Surrogate-model predictions

compound  functional  remark  result
orthorhombic FeAl6 (001) with a rock-salt NdTe (100) overlayer  ML-predicted r2SCAN+rVV10  -  work of interfacial separation 1.33 J/m^2
Cr (110)/AlF3 (10−10) (rhombohedral trifluoride structure)  ML-predicted r2SCAN+rVV10  this method failed a lab check: a work of adhesion's change between two substrates  work of separation (WoS) 0.92 J/m^2
I4/mcm Hf2Ge(211) on Pnma MoGe2(100)  ML-predicted r2SCAN+rVV10  -  work of interfacial separation 3.38 J/m^2
cubic ZnS (111)B with a trigonal HfTe2 (0001) overlayer  ML-predicted r2SCAN+rVV10  this method failed a lab check: work of separation  work of interfacial separation 0.39 J/m^2
hexagonal BN (0001) with an orthorhombic SrSn (001) overlayer  ML-predicted r2SCAN+rVV10  this method failed a lab check: work of separation  work of interfacial separation 0.28 J/m^2
orthorhombic Ti9Se2 (010) with a cubic LaSn3 (100) overlayer  ML-predicted r2SCAN+rVV10  -  work of interfacial separation 1.91 J/m^2
Zn (0001)/ReB2 (11−20) (rhenium diboride structure)  ML-predicted r2SCAN+rVV10  this method has passed no lab check, and failed one on pairs that react  work of separation (WoS) 2.83 J/m^2
cubic CsCl (110) with a monoclinic ScNbO4 (110) overlayer  ML-predicted r2SCAN+rVV10  -  work of interfacial separation 0.43 J/m^2